Tl6Se3I4Br12F2 in P21212 | ML-r2SCAN + spin-orbit coupling | hole-band spin splitting 2.85 meV
B2 Ba1 Hg1 Sc2 Se10 in #148 | ML-r2SCAN + spin-orbit coupling | hole-band spin splitting 0.00 meV